ML-r²SCAN+rVV10 predicts that amorphous 77.8TiO<sub>2</sub>-12.1MgO-9.1ZrO<sub>2</sub>-1In<sub>2</sub>O<sub>3</sub> (mol%) (remark: a learned potential made the glass) has an E of 126 GPa.

ML-r²SCAN+rVV10 gives ZrH<sub>2</sub>(101) [I4/mmm]/AcOBr(001) [P4/nmm] (remark: this method failed a lab check) an interfacial work of separation of 0.34 J m⁻².

ML-r2SCAN meta-GGA gives NaLi<sub>3</sub>GeO<sub>4</sub> in #60 a formation energy from the elements of -2.09 eV per atom.

ML-r²SCAN+rVV10 with HSE06 band edges gives the NiAl(110)–TiO<sub>2</sub>(100) (rutile structure) interface an electron Schottky barrier of 0.29 eV.

ML-r²SCAN+rVV10 with HSE06 band edges gives Ta<sub>3</sub>N<sub>5</sub>(110) [Cmcm] covered by GdVO<sub>4</sub>(110) [I4<sub>1</sub>/amd] (remark: 4f levels left out) an E<sub>v</sub>(GdVO<sub>4</sub>) - E<sub>v</sub>(Ta<sub>3</sub>N<sub>5</sub>) of -2.59 eV.

ML-r²SCAN with HSE06 band edges gives C on Sb's site in Zr2Rh2AuSb in I-42d (in the growth that favours it most) (remark: further charges may be stable) a formation energy ΔE<sub>f</sub> with the Fermi level at the center of the bandgap of 5.37 eV.

ML-r2SCAN meta-GGA gives a (010)-oriented HgZn<sub>17</sub>MgTe<sub>18</sub> surface in #31 an ionisation energy of 5.24 eV.

ML-r2SCAN meta-GGA gives Mn<sub>3</sub>OsP<sub>4</sub> in #6 a compression modulus of 122 GPa.

ML-r2SCAN meta-GGA predicts that the Ti<sub>3</sub>Ga/ZnO(0001) metal-semiconductor junction has an interface energy per unit area of -5.02 J m⁻².

ML-r2SCAN meta-GGA gives Ba6RhAu2 in Cmmm a formation energy from the elements of -0.46 eV per atom.

ML-r2SCAN meta-GGA gives BaZr(GdO<sub>3</sub>)<sub>2</sub> in #148 a shear modulus G of 44.7 GPa.

ML-r2SCAN meta-GGA predicts that La<sub>2</sub>Au<sub>4</sub>Ga<sub>3</sub>Ge in #115 has a Drude plasma frequency of 4.66 eV.

ML-HSE06 hybrid DFT predicts that a-As<sub>12</sub>Ge<sub>12</sub>S<sub>17</sub>Te<sub>59</sub> (remark: a learned potential made the glass) has a predicted band gap (tail states excluded) of 1.48 eV.

ML-HSE06 hybrid DFT gives ordered Co<sub>2</sub>Te<sub>1.5</sub>S<sub>1.5</sub> in #8 a predicted band gap of 0.00 eV.

ML-r²SCAN on a learned potential's paths gives O migration by the vacancy mechanism in SrNb2O4 in P21/c (charge: -2, path: the easiest) a diffusion barrier of 1.43 eV.

ML-r²SCAN+rVV10 predicts that LuNiSb(110) [F-43m]/Cs<sub>2</sub>S(001) [Pnma], lattice match 2 (remark: this method failed a lab check) has an interfacial work of separation of 0.79 J m⁻².

ML-r2SCAN meta-GGA predicts that K<sub>3</sub>Al<sub>2</sub>SiHgSb<sub>5</sub> in #105 has an electron band mass of 0.32 m_0.

ML-HSE06 + SOC predicts that the InGaAs (In content 31.25%)/CdMgS (Cd content 43.75%) interface, strained to GaAs (110) (remark: this method failed a lab check) has an E<sub>v</sub>(In<sub>0.3125</sub>Ga<sub>0.6875</sub>As) - E<sub>v</sub>(Cd<sub>0.4375</sub>Mg<sub>0.5625</sub>S) of 2.11 eV.

ML-HSE06 hybrid DFT gives S on In's site in AgInS2 in I-42d (remark: further charges may be stable) an acceptor ionization energy (-1/0) of 0.87 eV.

ML-DFT (PBEsol) gives Y<sub>2</sub>ThTiC<sub>4</sub> in #59 an electron-phonon resistivity at 300 K of 65 micro-ohm cm.

ML-r²SCAN+rVV10 with HSE06 band edges gives a MgAu(111) [Pm-3m]/KLaTe<sub>2</sub>(0001) [R-3m] stack (remark: this method failed a lab check) an electron Schottky barrier of 1.41 eV.

ML-HSE06 hybrid DFT gives MnRu5 in Cm a predicted band gap of 0.00 eV.

ML-r²SCAN+rVV10 predicts that a-Zr<sub>0.76</sub>Y<sub>0.24</sub>O<sub>1.663</sub>N<sub>0.145</sub> (remark: a learned potential made the glass) has an energy of formation ΔE<sub>f</sub> of -3.54 eV per atom.

ML-r²SCAN+rVV10 with HSE06 band edges gives 1L WS<sub>2</sub> in contact with Td-MoTe<sub>2</sub> (remark: this method failed a lab check) an electron Schottky barrier of 0.95 eV.